Estimates for ideal, clean interfaces

Al3Sc(111)/CaMoO4(112) interface by ML-estimated r²SCAN+rVV10 (remark: this method failed a lab check: a work of adhesion's change between two substrates) → ideal work of separation 0.94 J m⁻²
MoC(10-10) on NaRhO2(10-14) by ML-estimated r²SCAN+rVV10 (remark: this method failed a lab check: work of separation) → ideal work of separation 2.44 J m⁻²
InTe(100) on Cd(10-11) by ML-estimated r²SCAN+rVV10 → ideal work of separation 0.76 J m⁻²
Cd(0001)/WO3(−101) interface by ML-estimated r²SCAN+rVV10 (remark: this method failed a lab check: a work of adhesion's change between two substrates) → ideal work of separation 0.57 J m⁻²
Ca(001) on MgTiO3(0001) (ilmenite structure) by ML-estimated r²SCAN+rVV10 (remark: this method failed a lab check: a work of adhesion's change between two substrates) → ideal work of separation 1.63 J m⁻²
YPt3(110) on TlInTe2(110) by ML-estimated r²SCAN+rVV10 (remark: this method failed a lab check: work of separation) → ideal work of separation 2.45 J m⁻²
Hf3Te2(001) on ScNbO4(110) by ML-estimated r²SCAN+rVV10 (remark: this method failed a lab check: work of separation) → ideal work of separation 0.3 J m⁻²
Zn(0001)/corundum-type In2O3(0001) interface by ML-estimated r²SCAN+rVV10 (remark: this method failed a lab check: a work of adhesion's change between two substrates) → ideal work of separation 1.27 J m⁻²